| Compound | Symmetry | Method | Remark | Result |
|---|---|---|---|---|
| Im-3m W(110) on P42/mbc PdSe(001) | - | ML-r²SCAN+rVV10 | this method failed a lab check | work of separation (WoS) 3.1 J/m2 |
| La3InCrS7 | P1 | ML-r²SCAN+D4 | - | K$_{0}$ 59 GPa |
| K$_{2}$YbWO$_{4}$(PO$_{4}$) | Ibca | ML-DFT (r2SCAN) | - | hole effective mass 25 mₑ |
| Ca$_{5}$Ag$_{10}$Mo$_{2}$W$_{3}$S$_{20}$ | I$\bar{4}$3m | ML-DFT (r2SCAN) | - | high-frequency dielectric constant ε$_{∞}$ (r2SCAN) 6.8 |
| amorphous Ge31Al14Sb8Te35Se12 | - | ML-hybrid DFT (HSE06) | a learned potential made the glass | estimated electronic gap not counting tail states 1.6 eV |
| As3Pt9Zn2 | Immm | ML-DFT (r2SCAN) | - | ω$_{p}$ 3.5 eV |
| RaPb$_{2}$BrF$_{5}$ | P4/nmm | ML-DFT (r2SCAN) | - | hole effective mass 1.7 mₑ |
| TaN(110)–1L SnSe$_{2}$ interface | - | ML-r²SCAN+rVV10 | - | unrelaxed work of adhesion 5.5 J/m2 |